Read every value below as a machine-learned estimate of what the stated method would give, not as a calculation or measurement. Some random noise has been added.

In this work, the binding energy (positive if they attract) (between neutral defects) for a pair made of Ag at an interstitial site and Mo at an interstitial site in diamond cubic silicon at the surrogate HSE06 level is 0.7 eV.
Turning to the S$_{i}$-Co$_{i}$ complex in α-germanium, the surrogate HSE06 binding energy (positive if they attract) (between neutral defects) amounts to about 1.4 eV.
The short answer is that the surrogate HSE06 binding energy (positive if they attract) (between neutral defects) for the B_Ge-Ni_i complex in α-Ge is about 1.43 eV.
For reference, the surrogate HSE06 binding energy (positive if they attract) (between neutral defects) for Na on Ge's site next to interstitial Al in diamond-cubic Ge (Fd-3m) is about 4.0 eV.
Surrogate HSE06 puts the interstitial binding energy (relative to the existing neutral cluster and a distant neutral interstitial, positive if bound) for interstitial Pd trapped by a vacancy with two Ga on neighbouring lattice sites in diamond cubic Si (Fd-3m) at 3.0 eV.
Evaluating the E$_b$ (neutral defects, > 0 is attractive) for W on Ge's site next to interstitial Na in diamond-cubic Ge (Fd-3m) with surrogate HSE06 gives 1.1 eV.
As for a vacant site bordered by one Se and two Mg in substitutional positions in diamond cubic Si (Fd-3m) (remark: all defects neutral), the overall binding energy with surrogate HSE06 comes out at 6.56 eV.
With the surrogate HSE06 functional, the total vacancy-dopant binding energy for the vacancy-centred CTe2V cluster in diamond-cubic Ge (remark: all defects neutral) works out to about 5.1 eV.
Note that the surrogate HSE06 Eb (positive if bound) for neutral pair from neutral constituents for Na_{Si}–Zr_{Si} in zinc-blende SiGe (F-43m, compositionally ordered alloy) is 2.42 eV.
For a system consisting of the Cd–O complex (CdGe–OGe) in α-germanium, the surrogate HSE06 E_bind for neutral defects (energy cost of separating the pair) is 1.7 eV.
For Al on Ge's site next to vanadium on Ge's site in zinc-blende SiGe (F-43m, an ordered alloy), surrogate HSE06 gives the binding energy of the complex (neutral defects, energy cost of separating the pair) as 1.6 eV.
The predicted binding energy (positive if they attract) (between neutral defects) for the Y$_{Si}$-C$_{i}$ associate in zinc-blende SiGe (No. 216, an ordered alloy), using surrogate HSE06, is 1.5 eV.
As for a nearest-neighbor Zrᵢ–Clᵢ pair in Si-I, the binding energy (neutral pair from neutral constituents, positive if bound) with surrogate HSE06 comes out at about 0.9 eV.
For the binding energy (neutral defects, isolated defects minus complex) for the Fe_Si–Fe_i center in zinc-blende SiGe (an ordered alloy), the surrogate HSE06 value is 1.9 eV.
This section concerns the complex formed by substitutional nickel and interstitial tungsten in diamond cubic Si (Fd-3m), whose binding energy (positive if they attract) (between neutral defects) in surrogate HSE06 is 2.22 eV.
